| compound | symmetry | method | remark | highest Γ-point phonon frequency [1/cm] |
|---|---|---|---|---|
| monoclinic NaCd2InS4 | P2/c, No. 13 | ML-DFT (r2SCAN) | without LO-TO splitting | 289 |
| rhombohedral Cu2In2S5 | R3m, No. 160 | ML-r2SCAN+rVV10 | without LO-TO splitting | 378 |
| Mn3WO6 | R-3 | ML-DFT (r2SCAN) | without LO-TO splitting | 790 |
| triclinic Bi2S5 | P-1, No. 2 | ML-r2SCAN+rVV10 | without LO-TO splitting | 486 |